formula, functional, remark, result
amorphous In2Si2O7 in contact with Si, ML-r²SCAN with hybrid band edges, a learned potential made the glass; this method failed a lab check, conduction-band offset ΔE_c (In2Si2O7 relative to Si) -0.1 eV
amorphous Y2O3 on GaN, ML-r²SCAN with hybrid band edges, a learned potential made the glass; this method failed a lab check, conduction-band offset ΔE_c (Y2O3 relative to GaN) 1.3 eV
amorphous Er0.7La0.3O0.91N0.39 on monolayer WSe2, ML-r²SCAN with hybrid band edges, a learned potential made the glass; this method failed a lab check; 4f levels left out, conduction-band offset ΔE_c (Er0.7La0.3O0.91N0.39 relative to WSe2) 2.2 eV
amorphous Nb0.7Mg0.3O2.05 in contact with GaN, ML-r²SCAN with hybrid band edges, a learned potential made the glass; this method failed a lab check, conduction-band offset ΔE_c (Nb0.7Mg0.3O2.05 relative to GaN) 1.0 eV
amorphous Lu0.8Ti0.2O1.6 on monolayer MoSe2, ML-r²SCAN with hybrid band edges, a learned potential made the glass; this method failed a lab check, conduction-band offset ΔE_c (Lu0.8Ti0.2O1.6 relative to MoSe2) 2.5 eV
amorphous La0.7Nb0.3O1.8 in contact with GaN, ML-r²SCAN with hybrid band edges, a learned potential made the glass; this method failed a lab check, conduction-band offset ΔE_c (La0.7Nb0.3O1.8 relative to GaN) 1.6 eV
amorphous B0.7Al0.3O0.91N0.39 in contact with 4H-SiC, ML-r²SCAN with hybrid band edges, a learned potential made the glass; this method failed a lab check, conduction-band offset ΔE_c (B0.7Al0.3O0.91N0.39 relative to 4H-SiC) 2.4 eV
amorphous Y0.8In0.2O1.5 in contact with GaN, ML-r²SCAN with hybrid band edges, a learned potential made the glass; this method failed a lab check, conduction-band offset ΔE_c (Y0.8In0.2O1.5 relative to GaN) 0.3 eV
amorphous P0.6Ga0.4O2.1 on GaN, ML-r²SCAN with hybrid band edges, a learned potential made the glass; this method failed a lab check, conduction-band offset ΔE_c (P0.6Ga0.4O2.1 relative to GaN) 3.2 eV
amorphous Ta0.9Nd0.1O2.4 on 4H-SiC, ML-r²SCAN with hybrid band edges, a learned potential made the glass; this method failed a lab check; 4f levels left out, conduction-band offset ΔE_c (Ta0.9Nd0.1O2.4 relative to 4H-SiC) 0.4 eV
amorphous GaHoO3 on InSb, ML-r²SCAN with hybrid band edges, a learned potential made the glass; this method failed a lab check; 4f levels left out, conduction-band offset ΔE_c (GaHoO3 relative to InSb) 2.3 eV
amorphous Be2B2O5 in contact with 4H-SiC, ML-r²SCAN with hybrid band edges, a learned potential made the glass; this method failed a lab check, conduction-band offset ΔE_c (Be2B2O5 relative to 4H-SiC) 2.7 eV
amorphous Sc0.8Ho0.2O1.09N0.27 in contact with 4H-SiC, ML-r²SCAN with hybrid band edges, a learned potential made the glass; this method failed a lab check; 4f levels left out, conduction-band offset ΔE_c (Sc0.8Ho0.2O1.09N0.27 relative to 4H-SiC) 0.2 eV
amorphous Sr0.6Mg0.4O in contact with 4H-SiC, ML-r²SCAN with hybrid band edges, a learned potential made the glass; this method failed a lab check, conduction-band offset ΔE_c (Sr0.6Mg0.4O1 relative to 4H-SiC) -0.3 eV
amorphous Al0.5Ba0.5O0.76N0.33 in contact with 4H-SiC, ML-r²SCAN with hybrid band edges, a learned potential made the glass; this method failed a lab check, conduction-band offset ΔE_c (Al0.5Ba0.5O0.76N0.33 relative to 4H-SiC) 0.1 eV
amorphous TbO0.91N0.39 in contact with GaN, ML-r²SCAN with hybrid band edges, a learned potential made the glass; this method failed a lab check; 4f levels left out, conduction-band offset ΔE_c (Tb1O0.91N0.39 relative to GaN) 0.7 eV